At the ML-DFT (r2SCAN) level, orthorhombic La-Rh-Pt compound La4Rh3Pt (space group Pmm2) shows an unscreened free-electron (Drude) plasma energy of 3.79 eV. At the ML-DFT (r2SCAN) level, orthorhombic La6Ta2Cu3Si9W4 (space group Amm2) shows an unscreened free-electron (Drude) plasma energy of 1.97 eV. At the ML-DFT (r2SCAN) level, tetragonal La-Ir-Zn-Al compound La2Ir3ZnAl4 (space group P-4m2) shows an unscreened free-electron (Drude) plasma energy of 3.95 eV. According to ML-DFT (r2SCAN), cubic Ir2CoGe (iridium cobalt germanide) (space group F-43m) has an unscreened free-electron (Drude) plasma energy of 4.95 eV. According to ML-DFT (r2SCAN), LaRhAs (space group Pnma) has an unscreened free-electron (Drude) plasma energy of 2.75 eV. According to ML-DFT (r2SCAN), rhombohedral Ca-Al-Cd compound CaAl9Cd2 (space group R-3m) has an unscreened free-electron (Drude) plasma energy of 6.64 eV. At the ML-DFT (r2SCAN) level, tetragonal Na2SiH2 (space group P4/mmm) shows an unscreened free-electron (Drude) plasma energy of 3.44 eV. At the ML-DFT (r2SCAN) level, tetragonal Sc-Au-Ga compound ScAuGa2 (space group P4/mmm) shows an unscreened free-electron (Drude) plasma energy of 6.52 eV. At the ML-DFT (r2SCAN) level, orthorhombic La-Ni-Cu-Al compound LaNiCuAl5 (space group Imm2) shows an unscreened free-electron (Drude) plasma energy of 4.68 eV. At the ML-DFT (r2SCAN) level, PrPdSb (space group P63/mmc) shows an unscreened free-electron (Drude) plasma energy of 1.92 eV. At the ML-DFT (r2SCAN) level, monoclinic Pr-Pd-Cd compound PrPdCd (space group Cm) shows an unscreened free-electron (Drude) plasma energy of 3.50 eV. According to ML-DFT (r2SCAN), tetragonal Sr-In-Ga-Ru compound Sr7In2Ga25Ru3 (space group P-4m2) has an unscreened free-electron (Drude) plasma energy of 3.31 eV.